crystal, symmetry, theory, cell volume per atom [Å³/atom]
ZnRe6Si10Pd5, P4/mmm, ML-r²SCAN, 14
Ti11BaO24, Immm, ML-HSE06, 12
Lu2SiS, R-3m, ML-r²SCAN, 22
In4Ni3RhSr2, P-4m2, ML-r²SCAN, 21